## vasilite (Pd16S7)
ML-r²SCAN results
free-carrier plasma frequency: 1.79 eV

## S6Si2Zr [P2/m]
ML-HSE06 results
predicted bandgap energy: 2.01 eV

## ZnTe (110)/MgF2 (100) heterojunction
ML-r2SCAN+rVV10 with HSE06 band edges results
valence band step from MgF2 to ZnTe: 6.18 eV

## (100) BeCo4Si8 surface [Pm-3m]
ML-RPBE results
DFT (RPBE) adsorption energy for C*: 2.76 eV

## ordered ZnGeAs0.5P1.5 [C2], substitutional iron impurity at the zinc site (Fe_Zn)
ML-r2SCAN with HSE06 band edges results
remark: further charges may be stable
trap level Et − Ev (0/1−): 1.12 eV

## In0.625Al0.375As/In0.875Al0.125P heterojunction on a (001) CdS0.6875Se0.3125 substrate
ML-HSE06+SOC results
remark: this method failed a lab check
conduction band step from In0.625Al0.375As to In0.875Al0.125P: 0.11 eV

## Mo3O10Tl2 [C2/c], neutral oxygen vacancy (V_O), O-rich chemical potentials
ML-r²SCAN results
formation energy E_f: 3.89 eV

## SmPtGeSi [Cmcm]
ML-HSE06 results
remark: 4f levels left out
predicted bandgap energy: 0.00 eV

## Ba0.5Pb0.5Hf0.75Ge0.25O3/CaHf0.75Sn0.25O3 heterojunction on a (001) KTaO3 substrate
an ML model of a dielectric-dependent hybrid+SOC results
remark: this method failed a lab check
conduction band step from Ba0.5Pb0.5Hf0.75Ge0.25O3 to CaHf0.75Sn0.25O3: 1.63 eV

## amorphous SiO2/HfO2 with an oxide layer of 75% W and 25% Cs
ML-r²SCAN results
remark: a learned potential made the glass; this method failed a lab check; the HfO2 is largely crystalline
threshold-voltage change (ΔVTH): -0.861 V

## NiSi (001)/Na2O (111)
ML-r2SCAN+rVV10 with HSE06 band edges results
remark: this method failed a lab check
n-type SBH: 0.99 eV

## P6Sb3Y5Zr10 [Pmm2]
ML-r²SCAN results
bulk modulus B0: 111 GPa